Surrogate-model predictions

compound  theory  remark  result
film of orthorhombic YFeO3(100) on orthorhombic CaTiO3(100)  ML-estimated r2SCAN+rVV10  -  separation work 3.16 J/m2
Hf(0001)/CaO(001) (rock salt type) stack  ML-estimated r2SCAN+rVV10  this method failed a lab check: a work of adhesion's change between two substrates  ideal work of separation (W_sep) 1.03 J/m2